Machine-learned estimates follow: all values approximate what the named method would give, and none is a calculation or measurement. Some random noise has been added.

In surrogate r2SCAN, the segregation energy per dopant atom associated with the amorphous Sn0.6Zn0.4O1.6/Si(001) interface with the Sc_i defect (remark: an idealized interface; a learned potential made the glass) is -5.13 eV.
Going by surrogate r2SCAN, the bulk-to-interface segregation energy for H at an interstitial site at the interface of SiGe(001) with an overlayer of Eu (bcc) (remark: an idealized interface) should be about -3.39 eV.
The short answer is that the surrogate r2SCAN segregation energy (best interface site versus semiconductor bulk, negative values favour pile-up) for an interstitial Al atom placed at the Yb-on-Si(110) interface (remark: an idealized interface) is -3.1 eV.
For the segregation energy (final minus initial energy as the dopant leaves the semiconductor interior for the best interface site) for an interstitial Pt atom at the boundary between Si(001) and a film of NbNi3 (relaxed from COD 1522733) (remark: an idealized interface), the surrogate r2SCAN value is -2.0 eV.
Density functional theory with surrogate r2SCAN puts the segregation energy per atom (most stable interface position minus a position inside the semiconductor) for the Co_i defect at the junction of TaGe2 and Ge(111) (remark: an idealized interface) at -2.6 eV.
